Machine-learning estimates, not calculations

Compound; Theory; Remark; Work of separation [J/m²]
Pm-3m Ti3AlC(111) on P42/mnm TaO2(100); surrogate r²SCAN+rVV10; -; 3.54
Fd-3m YIr2(110) on Fd-3m NdMg2(111); surrogate r²SCAN+rVV10; -; 3.51
Pm-3n Cr3Si(100) on P6/mmm NbB2(10-11); surrogate r²SCAN+rVV10; -; 4.35
Rh(111) grown on Cu15Si4(100); surrogate r²SCAN+rVV10; -; 3.93
RbTbSe2(10-11) grown on SrZn2As2(10-11); surrogate r²SCAN+rVV10; -; 0.54
FeCo(110) grown on ZnSiAs2(110); surrogate r²SCAN+rVV10; this method failed a lab check: work of separation; 2.56
Ti2Se(100) grown on SiO2(110) (I-42d); surrogate r²SCAN+rVV10; this method failed a lab check: work of separation; 2.3
Pt2Si(101) grown on Ir(111); surrogate r²SCAN+rVV10; -; 3.41
P-6m2 TaN(10-10) on P4mm PbTiO3(100); surrogate r²SCAN+rVV10; this method failed a lab check: work of separation; 0.64
Y(0001)/B-terminated TaB2(0001) (aluminium diboride type) interface; surrogate r²SCAN+rVV10; this method has passed no lab check, and failed one on pairs that react; 4.33
TiGa3(001) grown on cubic ZrO2(111); surrogate r²SCAN+rVV10; this method failed a lab check: work of separation; 1.02
bcc W(110) grown on Ag2O(110); surrogate r²SCAN+rVV10; this method failed a lab check: work of separation; 3.8
TiSi2(010) (Cmcm) grown on BaNiF6(10-10); surrogate r²SCAN+rVV10; this method failed a lab check: work of separation; 3.44
I4/mmm In(110) on Fm-3m Au(110); surrogate r²SCAN+rVV10; -; 2.13
Fd-3m TiW(100) [bcc (100)] on Fd-3m MgRh2O4(110); surrogate r²SCAN+rVV10; this method failed a lab check: work of separation; 5.44
LaRu2(111) grown on Mg2PN3(100); surrogate r²SCAN+rVV10; this method failed a lab check: work of separation; 1.62